Estimates for ideal, clean interfaces

tantalum monoboride (111) (Cmcm) covered by zirconium disilicide (021) (Cmcm) | estimated r2SCAN+rVV10 | work per unit area to separate the interface into two free surfaces: 3.39 J m⁻²
AgYTe2(001) (P-421m) covered by zirconia(100) (Pca21) | estimated r2SCAN+rVV10 | work per unit area to separate the interface into two free surfaces: 0.74 J m⁻²
R-3c LaCuO3(01-12) on Pnma GdScO3(100) | estimated r2SCAN+rVV10 (remark: this method failed a lab check: work of separation) | work per unit area to separate the interface into two free surfaces: 2.43 J m⁻²
niobium diboride (0001) (P6/mmm) covered by tin(110) (I41/amd) | estimated r2SCAN+rVV10 | work per unit area to separate the interface into two free surfaces: 3.4 J m⁻²
lithium bromide (100) (Fm-3m) covered by rubidium selenide (110) (Fm-3m) | estimated r2SCAN+rVV10 | work per unit area to separate the interface into two free surfaces: 0.37 J m⁻²
NaErS2(10-14) (R-3m) covered by barium tungstate (001) (I41/a) | estimated r2SCAN+rVV10 | work per unit area to separate the interface into two free surfaces: 0.77 J m⁻²
zirconium disilicide (021) (Cmcm) covered by niobium(100) (Im-3m) | estimated r2SCAN+rVV10 | work per unit area to separate the interface into two free surfaces: 3.99 J m⁻²
Mo3B2(100) (P4/mbm) covered by PdGa(100) (P213) | estimated r2SCAN+rVV10 | work per unit area to separate the interface into two free surfaces: 3.24 J m⁻²